These calculated values have been blurred a little, so none is exact.

Note on the rhombohedral CrBr3(0001)/trirutile MgSb2O6(001) heterojunction: valence offset (film less substrate) with approximate r2SCAN+rVV10 with HSE06 band edges is 0.42 eV.
If you need the valence offset (film less substrate) for P-4m2 InGaAs2(100) [zincblende (110)] on I-4 ZnGa2Te4(100), approximate r2SCAN+rVV10 with HSE06 band edges gives 0.9 eV.
Entry for I4/mmm Ba3In2O6(001) on Fm-3m MgSe(100): approximate r2SCAN+rVV10 with HSE06 band edges valence offset (film less substrate) = about -1.6 eV.
For the valence offset (film less substrate) for the rhombohedral Fe2O3(01-12)/orthorhombic AlInN2(010) [wurtzite (10-10)] heterojunction, the approximate r2SCAN+rVV10 with HSE06 band edges value is -0.5 eV.
With approximate r2SCAN+rVV10 with HSE06 band edges, the valence offset (film less substrate) for the hexagonal CdS(10-10)/cubic PbSe(100) heterojunction is -2.13 eV.
Note on the trigonal Si3N4(10-10)/cubic Li2AgSb(110) heterojunction: valence offset (film less substrate) with approximate r2SCAN+rVV10 with HSE06 band edges is -2.66 eV.
We report the approximate r2SCAN+rVV10 with HSE06 band edges valence offset (film less substrate) for R-3c Al2O3(01-12) on P42/mnm MgSb2O6(101) as about -0.38 eV.
For the cubic InSb(110)/cubic ZnAl2O4(110) heterojunction, we find the approximate r2SCAN+rVV10 with HSE06 band edges valence offset (film less substrate) to be about 3.6 eV.
